SrMnSiO5 [C2/c]; ML-HSE06; reflectance below the gap 0.127
trigonal BaLi3N6O6Y3Zr4 [P3m1]; ML-r²SCAN; reflectance below the gap 0.179